formula  functional  remark  reversible work per unit area to separate the interface into two free surfaces [J/m2]
Rh(111)/anti-CdI2-structured Ta₂C(0001) interface  ML-r2SCAN+rVV10  this method failed a lab check  6.3
Rh(111)/rutile-structured MgF₂(100) interface  ML-r2SCAN+rVV10  this method failed a lab check  0.4